Q: What does ML-DFT-r2SCAN give for Ca4Cd3ZnHf8O24 in P-1?
A: The hole mass is 4 m0.

Task: estimate the ML-r2SCAN+U+rVV10 result for CeK2RbCl6 in P21/c.
Answer: hole mass 48 m0

Task: estimate the ML-DFT-r2SCAN result for PrSeO4Br in P-1.
Answer: hole mass 1.7 m0

Q: What does ML-r2SCAN+U give for AlMnTeO6 in C2/c?
A: The hole mass is 2.1 m0.